Machine-learning estimates, not calculations

Task: estimate the ML-estimated r2SCAN+rVV10 result for Y(0001) on MoSi2(110) (molybdenum disilicide structure) (remark: this method has passed no lab check, and failed one on pairs that react).
Answer: W_sep 3.1 J m-2

Task: estimate the ML-estimated r2SCAN+rVV10 result for Immm RbO(011) on I41/amd BaCu2O2(100).
Answer: W_sep 0.5 J m-2

Q: What does ML-estimated r2SCAN+rVV10 give for Fm-3m Ag(111) on I4/mmm CsAuCl3(112) (remark: this method failed a lab check: work of separation)?
A: The W_sep is 0.8 J m-2.

Task: estimate the ML-estimated r2SCAN+rVV10 result for a ZrSiS (001)/Zn3P2 (001) junction (remark: this method failed a lab check: work of separation).
Answer: W_sep 0.7 J m-2